Machine-learning estimates, not calculations

1. P4/mmm FePt(100) on I-43d Bi4Ge3O12(110): ML-estimated r²SCAN+rVV10 (remark: this method failed a lab check: work of separation) ideal work of separation (W_sep) 1.59 J/m²
2. nickel(II) sulfide (101̄1)/scandium monogermanide (001) interface: ML-estimated r²SCAN+rVV10 ideal work of separation (W_sep) 2.1 J/m²
3. calcium telluride (100)/calcium bromide (100) interface: ML-estimated r²SCAN+rVV10 ideal work of separation (W_sep) 0.5 J/m²
4. Ir₂Si(100)/YAg(110) interface: ML-estimated r²SCAN+rVV10 ideal work of separation (W_sep) 4.09 J/m²
5. rubidium sulfide (110)/lithium nitride (101̄0) interface: ML-estimated r²SCAN+rVV10 ideal work of separation (W_sep) 0.44 J/m²
6. boron subphosphide (011̄2)/aluminum phosphide (110) interface: ML-estimated r²SCAN+rVV10 ideal work of separation (W_sep) 2.36 J/m²
7. actinium(100)/tetracalcium trialuminate (100) interface: ML-estimated r²SCAN+rVV10 (remark: this method failed a lab check: work of separation) ideal work of separation (W_sep) 1.44 J/m²
8. tantalum disilicide (101̄0)/potassium bromide (110) interface: ML-estimated r²SCAN+rVV10 (remark: this method failed a lab check: work of separation) ideal work of separation (W_sep) 0.97 J/m²
9. CaZnF₄(001)/Ca₂ZnN₂(001) interface: ML-estimated r²SCAN+rVV10 ideal work of separation (W_sep) 0.9 J/m²
10. Pbca HfO2(001) on F-43m BeS(100): ML-estimated r²SCAN+rVV10 ideal work of separation (W_sep) 1.59 J/m²
11. scandium(0001)/N-terminated Ti₃AlN(111) (antiperovskite type): ML-estimated r²SCAN+rVV10 (remark: this method has passed no lab check, and failed one on pairs that react) separation work 3.8 J/m²
12. TiRe(100)/Ti₆O(0001) interface: ML-estimated r²SCAN+rVV10 ideal work of separation (W_sep) 5.92 J/m²